Values estimated by a neural network for known or invented materials (not first-principles results).

ML-r²SCAN+rVV10 run on film of Ir (111) on MoSi-terminated Mo3Si (001) (remark: this method failed a lab check) finished: contact angle = 50 degrees
ML-r²SCAN and HSE06 run on WPdSm4LaO12 (space group P-31c) finished: refractive index = 2.2